Machine-learning estimates, not calculations

Compound & Symmetry & Case & Theory & Remark & Result \\
\hline
wurtzite GaN & - & Sc_Ga-N_i complex & estimated HSE06 & shallow levels aren't counted & +2/+1 level, VBM-referenced 0.4 eV \\
sphalerite ZnSe & - & C_Se substitutional defect next to S substituting for Se & ML-predicted HSE06 & shallow levels aren't counted & thermodynamic 0/-1 level above the valence band 0.67 eV \\
HfSiO4 & I41/amd & Mg on Hf's site next to N on O's site & ML-HSE06 & - & binding energy for Mg_Hf(-2) + N_O(+2) → Mg_Hf–N_O(0) 2.45 eV \\
zinc-blende AlAs & - & interstitial N atoms [-3] & surrogate r2SCAN & - & diffusion barrier 1.62 eV \\
β-Ga2O3 & - & diffusing Re interstitials [+4] & ML-HSE06 & - & migration energy 1.69 eV \\
HfO2 & - & +1 state of interstitial Fe, polar orthorhombic & surrogate r2SCAN & - & migration barrier 2.24 eV \\
periclase (MgO) & - & Be on Mg's site next to interstitial Li & ML-HSE06 & shallow levels aren't counted & +1/0 ionization level above the VBM 5.64 eV \\
sapphire (Al2O3) & - & Co_i interstitial beside C in place of one Al atom & surrogate HSE06 & shallow levels aren't counted & location of ε(0/-2) above the valence band edge 5.57 eV \\
NiSi & - & Mn_Si with a neighbouring V_Si, orthorhombic & surrogate r2SCAN & - & migration energy 1.72 eV \\
diamond & - & 1NN complex of a vacancy on the C sublattice with a single Ag atom replacing C & estimated HSE06 & - & equilibrium binding energy at the conduction band's bottom 5.89 eV \\
SiC & - & Cl_C–V_C complex carrying total charge +1, 4H & ML-r2SCAN & - & energy barrier for diffusion (excluding formation) 3.73 eV \\
Si2N2O & Cmc21 & substitutional O on the N site with S occupying one N site as its nearest neighbour & surrogate HSE06 & - & Fermi-level-dependent binding energy at the conduction band's bottom -0.21 eV \\
HfZrO4 & Pc & complex of substitutional boron on the zirconium sublattice and an indium atom occupying a hafnium site, an ordered alloy & ML-predicted HSE06 & - & pair binding energy at total charge 0 1.08 eV \\
wurtzite AlN & - & C_N-Na_i complex & ML-HSE06 & - & pair binding energy at total charge +2 -0.24 eV \\
cubic BN & - & Au(i), q = -1 & ML-predicted r2SCAN & - & migration barrier 2.39 eV \\
low quartz (SiO2) & - & Si vacancy paired with interstitial Be & estimated HSE06 & - & fixed-charge binding energy for v_Si(-4) + Be_i(0) → v_Si–Be_i(-4) 1.92 eV \\
α-quartz GeO2 & - & Ca_Ge-Si_Ge complex & ML-predicted HSE06 & - & binding energy associated with Ca_Ge(+2) + Si_Ge(0) → Ca_Ge–Si_Ge(+2) 0.55 eV \\
ZB GaAs & - & Sc on Ga's site next to Sn on Ga's site & ML-predicted HSE06 & - & neutral complex dissociation energy 0 eV \\
TiO2 & - & mobile interstitial Fe carrying total charge +3, rutile & estimated r2SCAN & - & migration enthalpy 1.19 eV \\
YF3 & Pnma & iodine hopping via vacancies, orthorhombic, on F's site, paired with a vacancy of F, charge -1 & surrogate r2SCAN & - & migration barrier 2.41 eV \\
monoclinic ZrO2 & P21/c & Se occupying one O site and the Ba_Zr substitutional defect on neighbouring sites & ML-HSE06 & - & association energy for Ba_Zr(-2) + Se_O(0) → Ba_Zr–Se_O(-2) 0.55 eV \\
tetragonal SrTiO3 & - & P occupying one Sr site next to the P-on-Sr substitution & ML-estimated HSE06 & - & equilibrium binding energy at the conduction band's bottom 1.15 eV \\
diamond cubic Si & Fd-3m & Co_i defect directly beside the Ag-on-Si substitution & ML-HSE06 & shallow levels aren't counted & transition level below conduction band (+1/0) 0.75 eV \\
cubic BAs & F-43m & F on As's site next to Sb on B's site & surrogate HSE06 & - & binding energy evaluated at the conduction band's bottom 3.05 eV \\
wurtzite ZnO & P63mc & complex of a vacant Zn site and a N interstitial & ML-HSE06 & - & stabilization energy of the pair in v_Zn(0) + N_i(+2) → v_Zn–N_i(+2) 3.58 eV \\
Sc2O3 & Ia-3 & migration of interstitial rhenium, bixbyite, charge +1 & surrogate HSE06 & - & hopping barrier for long-range diffusion 2.24 eV \\
bulk 2H-WS2 & - & Ni on W's site next to Si on W's site & estimated HSE06 & shallow levels aren't counted & transition level above valence band (0/-1) 0.21 eV \\
zinc-blende InP & - & Mg at a site normally held by In adjacent to Mn occupying one In site & ML-HSE06 & shallow levels aren't counted & (-1/-2) level measured from the valence band maximum 0.82 eV \\
InGaZnO4 & P2/m & nearest-neighbour configuration of Fe substituting for Zn and the Na-on-Ga substitution, an ordered alloy & ML-predicted HSE06 & - & binding energy when E_F lies at the valence band's top 0.29 eV \\
2H-WSe2 & - & In_W-N_i complex & ML-HSE06 & shallow levels aren't counted & ε(0/-1) measured down from the conduction band edge 0.58 eV \\
zinc-blende CdTe & F-43m & Na_Cd-Fe_i complex & ML-HSE06 & shallow levels aren't counted & ε(0/-1) above the valence band maximum 1.33 eV \\
ceria (CeO2) & Fm-3m & Zr substituting for Ce and a single Hf atom replacing Ce side by side & ML-estimated HSE06 & - & fixed-charge binding energy (q = 0) 0.22 eV \\